Learned estimates of DFT results for possibly hypothetical materials (not first-principles results).

With ML-r2SCAN+rVV10 with HSE06 band edges, we obtain for a film of rhombohedral Sb (0001) on orthorhombic BaNb2O6 (010) (remark: this method failed a lab check) an Ec − EF at the interface of 0.8 eV.